Approximate values from a learned model for real and hypothetical materials (not calculations).

compound & method & remark & result \\
\hline
GaSb/In0.375Al0.625As on Al0.75Ga0.25Sb(110) & ML-HSE06 + spin-orbit coupling & this method failed a lab check & valence band discontinuity ΔEv (positive if higher in GaSb) 0.70 eV \\
GaAsSb (Sb content 75%)/Hg₀.₅Cd₀.₅S₀.₉₃₇₅Se₀.₀₆₂₅, (001) orientation, at the in-plane lattice constant of In₀.₅₆₂₅Ga₀.₄₃₇₅As & ML-HSE06 + spin-orbit coupling & this method failed a lab check & valence band discontinuity ΔEv (positive if higher in GaAs₀.₂₅Sb₀.₇₅) 1.40 eV \\
AlAsSb (Sb content 87.5%)/GaAsSb (Sb content 87.5%), (110) orientation, at the in-plane lattice constant of GaSb & ML-HSE06 + spin-orbit coupling & this method failed a lab check & valence band discontinuity ΔEv (positive if higher in AlAs₀.₁₂₅Sb₀.₈₇₅) -0.48 eV \\
ZnS0.1875Se0.8125/Hg0.125Mg0.875S0.9375Te0.0625 on Zn0.25Mg0.75S(001) & ML-HSE06 + spin-orbit coupling & this method failed a lab check & valence band discontinuity ΔEv (positive if higher in ZnS₀.₁₈₇₅Se₀.₈₁₂₅) 0.62 eV \\